Predictions of a model fitted to DFT for known or invented materials (not first-principles results).

We ran ML-r2SCAN on orthorhombic ZnAlCrS₄ (space group Imma) and found that its maximum ωLO(Γ) is 434 cm-1.
We ran ML-r2SCAN+U on orthorhombic NiCoInO₄ (space group Imma) and found that its maximum ωLO(Γ) is 663 cm-1.
We ran ML-r2SCAN on triclinic NiAuF₅ (space group P1̄) and found that its maximum ωLO(Γ) is 667 cm-1.
When RbPtS4 (space group Pnma) is calculated with ML-r2SCAN, the maximum ωLO(Γ) is 474 cm-1.
When hexagonal La₃ZnGaS₇ (space group P6₃) is calculated with ML-r2SCAN, the maximum ωLO(Γ) is 397 cm-1.
When rhombohedral K₃In₂Cl₉ (space group R32) is calculated with ML-r2SCAN+rVV10, the maximum ωLO(Γ) is 318 cm-1.
When SrBrCl (space group F-43m) is calculated with ML-r2SCAN+rVV10, the maximum ωLO(Γ) is 213 cm-1.
We ran ML-r2SCAN+U on Lu2CoScO6 (space group P1) and found that its maximum ωLO(Γ) is 688 cm-1.
We ran ML-r2SCAN on rhombohedral BaZr₄(PO₄)₆ (space group R3̄) and found that its maximum ωLO(Γ) is 1236 cm-1.
When KCaCl3 (space group Pnma) is calculated with ML-r2SCAN+rVV10, the maximum ωLO(Γ) is 310 cm-1.
When α-KAlH₄ is calculated with ML-r2SCAN, the maximum ωLO(Γ) is 1868 cm-1.
When triclinic CaTi₄O₈ (space group P1̄) is calculated with ML-r2SCAN+U, the maximum ωLO(Γ) is 744 cm-1.
When trigonal CaAs₂O₆ (space group P3̄1m) is calculated with ML-r2SCAN, the maximum ωLO(Γ) is 780 cm-1.
When Ba2OBr2 (space group Ibam) is calculated with ML-r2SCAN, the maximum ωLO(Γ) is 412 cm-1.
We ran ML-r2SCAN+rVV10 on CdSn(H2PO2)6 (space group P21/c) and found that its maximum ωLO(Γ) is 2707 cm-1.
We ran ML-r2SCAN+U+rVV10 on rhombohedral MgNi₃F₈ (space group R3̄m) and found that its maximum ωLO(Γ) is 555 cm-1.
We ran ML-r2SCAN on tetragonal CuB₂O₄ (space group I4₁/amd) and found that its maximum ωLO(Γ) is 1240 cm-1.
When orthorhombic NaInCl₄ (space group P2₁2₁2₁) is calculated with ML-r2SCAN+rVV10, the maximum ωLO(Γ) is 344 cm-1.
We ran ML-r2SCAN on triclinic Ag₂NiGeSe₄ (space group P1) and found that its maximum ωLO(Γ) is 284 cm-1.
When triclinic Ba₄Ta₂WO₁₂ (space group P1̄) is calculated with ML-r2SCAN, the maximum ωLO(Γ) is 883 cm-1.
When monoclinic RbXeF₇ (space group P2₁/m) is calculated with ML-r2SCAN, the maximum ωLO(Γ) is 613 cm-1.
When Cs2MnSe2 (space group Ibam) is calculated with ML-r2SCAN+rVV10, the maximum ωLO(Γ) is 232 cm-1.
When monoclinic AgSTeO₆ (space group C2/c) is calculated with ML-r2SCAN, the maximum ωLO(Γ) is 932 cm-1.
When tetragonal K₃Tl₂Cl₉ (space group I4̄2m) is calculated with ML-r2SCAN+rVV10, the maximum ωLO(Γ) is 288 cm-1.